# Approximate values from a learned model for possibly hypothetical materials

Calculations on the (011) facet of LiB6O9F (Pna21, orthorhombic) (from the bulk band edges) with ML-DFT (r2SCAN) yield an E_vac − E_VBM of 9.13 eV.
Calculations on the (100) surface of Zn3Hg2Te5 (I-4m2) (from the bulk band edges) with ML-r2SCAN+rVV10 yield an E_vac − E_VBM of 5.13 eV.
With ML-hybrid DFT (HSE06), we obtain for the (001) facet of Sr3Si2B6O16 (P-1, triclinic) (from the bulk band edges) an E_vac − E_VBM of 7.73 eV.
With ML-DFT (r2SCAN), we obtain for the (110) surface of K2UO4 (Pbam) (from the bulk band edges) an E_vac − E_VBM of 4.15 eV.